Learned estimates of DFT results for possibly hypothetical materials (not calculations).

Task: estimate the ML model of the study of adsorption in HSE06 (starting from r2SCAN+rVV10's structures) result for the (100) surface of Ba4SiP4 (P-43m).
Answer: adsorption energy of S by HSE06 -1.5 eV

Task: estimate the ML-DFT-r2SCAN result for the (10-10) NaRh6B4 surface (P6/mmm).
Answer: adsorption energy of F by r2SCAN -1.5 eV

Q: What does ML-DFT-r2SCAN give for the (11-20) NiSn2Bi3 surface (P63/mmc)?
A: The adsorption energy of S by r2SCAN is -0.6 eV.

Q: What does ML-DFT-r2SCAN give for the (331) Hf2TcGe surface (Fm-3m)?
A: The adsorption energy of F by r2SCAN is -2.4 eV.

Q: What does ML-DFT-r2SCAN give for the (121) surface of Cr5Te4 (I4/m)?
A: The adsorption energy of H by r2SCAN is 0.2 eV.

Q: What does an ML model of the study of adsorption in HSE06 (starting from r2SCAN's structures) give for the (001) NaRhP2O7 surface (P21)?
A: The adsorption energy of H by HSE06 is -1.1 eV.

Task: estimate the ML-DFT-r2SCAN result for the (110) surface of Ti3ScO2 (P4/mmm).
Answer: adsorption energy of OH by r2SCAN -2.5 eV

Q: What does ML-DFT-r2SCAN give for the (11-20) Ti5N6 surface (P63/mmc)?
A: The adsorption energy of F by r2SCAN is -2.3 eV.

Task: estimate the ML-DFT-r2SCAN result for the (116) MgTi3GaNi22 surface (I4mm).
Answer: adsorption energy of HCOO by r2SCAN -2.7 eV

Q: What does an ML model of the study of adsorption in HSE06+D4 (starting from r2SCAN's structures) give for the (001) surface of Cu3Al (Pmmn)?
A: The adsorption energy of N by HSE06+D4 is 0.5 eV.

Task: estimate the ML-DFT-r2SCAN result for the (001) MnAu6Zn12 surface (P4/n).
Answer: adsorption energy of Cl by r2SCAN -1.3 eV

Q: What does ML-RPBE give for the (010) Cu2Sn5Se3S4 surface (Cc)?
A: The adsorption energy of C by RPBE is 4.5 eV.